Estimated by a model fitted to DFT

estimated HSE06 run on HfO₂ (hafnium(IV) oxide) (Pca2₁), Te dopant on an O site adjacent to the Mn interstitial (remark: shallow levels aren't counted) finished: charge-state transition level (6+/5+) referenced to the VBM = 1 eV
ML-predicted HSE06 run on MgO (magnesium monoxide), Sb dopant on a Mg site adjacent to the Na interstitial (remark: shallow levels aren't counted) finished: charge-state transition level (2+/0) referenced to the VBM = 4.98 eV
ML-estimated HSE06 run on zinc-blende ZnS (F-43m), P on Zn's site next to interstitial Ni (remark: shallow levels aren't counted) finished: charge-state transition level (0/−) referenced to the VBM = 2.22 eV
ML-predicted HSE06 run on cubic diamond (carbon), As on a lattice site adjacent to the Li interstitial (remark: shallow levels aren't counted) finished: charge-state transition level (2+/+) referenced to the VBM = 2.56 eV
surrogate HSE06 run on wurtzite ZnO (P63mc), Cd on Zn's site next to Se on O's site (remark: shallow levels aren't counted) finished: charge-state transition level (+/0) referenced to the VBM = 0.6 eV
ML-predicted HSE06 run on beta-gallium sesquioxide (C2/m), Te dopant on an O site adjacent to a Zr dopant on a Ga site (remark: shallow levels aren't counted) finished: charge-state transition level (3+/+) referenced to the VBM = 1.32 eV
ML-estimated HSE06 run on bixbyite diindium trioxide, F dopant on an O site adjacent to a Sr dopant on an In site (remark: shallow levels aren't counted) finished: charge-state transition level (+/0) referenced to the VBM = 0.33 eV
ML-estimated HSE06 run on zinc blende Si₀.₅Ge₀.₅, P dopant on a Si site adjacent to the Cr interstitial, ordered alloy (remark: shallow levels aren't counted) finished: charge-state transition level (2+/+) referenced to the VBM = 0.36 eV
ML-HSE06 run on tetragonal strontium titanium trioxide, Fe dopant on a Ti site adjacent to a Zr dopant on a Sr site (remark: shallow levels aren't counted) finished: charge-state transition level (0/−) referenced to the VBM = 3.29 eV
ML-predicted HSE06 run on HfSiO₄ (hafnium(IV) silicate) (I4₁/amd), Zn dopant on a Si site adjacent to the K interstitial (remark: shallow levels aren't counted) finished: charge-state transition level (+/0) referenced to the VBM = 1.02 eV
surrogate HSE06 run on β-Si3N4 (P63/m), Ge on Si's site next to Zn on Si's site (remark: shallow levels aren't counted) finished: charge-state transition level (0/−) referenced to the VBM = 0.71 eV
ML-HSE06 run on m-zirconium(IV) oxide, O vacancy adjacent to the N interstitial (remark: shallow levels aren't counted) finished: charge-state transition level (0/−) referenced to the VBM = 4.25 eV
ML-estimated HSE06 run on beta-carborundum, B dopant on a C site adjacent to a P dopant on a C site (remark: shallow levels aren't counted) finished: charge-state transition level (+/0) referenced to the VBM = 0.43 eV
estimated HSE06 run on AlN (aluminium nitride), Fe dopant on an Al site adjacent to a Ti dopant on an Al site (remark: shallow levels aren't counted) finished: charge-state transition level (0/−) referenced to the VBM = 4.06 eV
estimated HSE06 run on Ge (germanium), F on a lattice site adjacent to Se on a lattice site (remark: shallow levels aren't counted) finished: charge-state transition level (0/−) referenced to the VBM = 0.7 eV
estimated HSE06 run on InGaZnO₄ (indium gallium zinc oxide) (P2/m), Si dopant on an In site adjacent to an O interstitial, ordered alloy (remark: shallow levels aren't counted) finished: charge-state transition level (+/−) referenced to the VBM = 2.4 eV